amorphous In55Ga39Ge6 oxide was studied in ML-r2SCAN meta-GGA (remark: a learned potential made the glass), where its static dielectric constant equals 14. amorphous Nb53Ti24Zn23 oxide was studied in ML-r2SCAN meta-GGA (remark: a learned potential made the glass), where its static dielectric constant equals 24. Within ML-r2SCAN meta-GGA, aluminum hafnium silicon lanthanum oxynitride glass (Al0.81Hf0.1Si0.05La0.04O1.415N0.107) (remark: a learned potential made the glass) is found to have a static dielectric constant of 10. Mg0.48B0.42Si0.1O1.31 glass was studied in ML-r2SCAN meta-GGA (remark: a learned potential made the glass), where its static dielectric constant equals 6.8. Within ML-r2SCAN meta-GGA, Te0.67Ti0.19Nb0.14O2.07 glass (remark: a learned potential made the glass) is found to have a static dielectric constant of 25. Within ML-r2SCAN meta-GGA, Ta0.4Ba0.3Ti0.19Ge0.11O1.9 glass (remark: a learned potential made the glass) is found to have a static dielectric constant of 16. P0.56Al0.25Y0.19O2.06 glass was studied in ML-r2SCAN meta-GGA (remark: a learned potential made the glass), where its static dielectric constant equals 6.5. Within ML-r2SCAN meta-GGA, As0.93In0.07 glass (remark: a learned potential made the glass) is found to have a static dielectric constant of 17. S0.49Ge0.25Sb0.13Te0.13 glass was studied in ML-r2SCAN meta-GGA (remark: a learned potential made the glass), where its static dielectric constant equals 13. S0.37Se0.36Ge0.27 glass was studied in ML-r2SCAN meta-GGA (remark: a learned potential made the glass), where its static dielectric constant equals 6.4. Within ML-r2SCAN meta-GGA, zinc indium oxide glass (In/(Zn+In) = 0.23) (remark: a learned potential made the glass) is found to have a static dielectric constant of 13. Within ML-r2SCAN meta-GGA, S0.52As0.35Se0.13 glass (remark: a learned potential made the glass) is found to have a static dielectric constant of 9. Se0.51In0.27Ge0.22 glass was studied in ML-r2SCAN meta-GGA (remark: a learned potential made the glass), where its static dielectric constant equals 23. amorphous In66Fe29Zn5 oxide was studied in ML-r2SCAN meta-GGA (remark: a learned potential made the glass), where its static dielectric constant equals 16. Al0.7Ge0.21P0.09O1.7 glass was studied in ML-r2SCAN meta-GGA (remark: a learned potential made the glass), where its static dielectric constant equals 8. Within ML-r2SCAN meta-GGA, amorphous Hf44Si32La20Al4 oxide (remark: a learned potential made the glass) is found to have a static dielectric constant of 14.